These calculated values have been blurred a little, so none is exact

- TiO2 (I41/amd), interstitially diffusing Ni carrying total charge +2, anatase, unpaired electrons: 2: approximate HSE06 kinetic barrier to long-range diffusion (in all three dimensions) 0.24 eV
- diamond (C), nearest-neighbour configuration of the P-on-C substitution and a single Ge atom replacing C: approximate HSE06 binding energy of the pair in charge state 0 -1.56 eV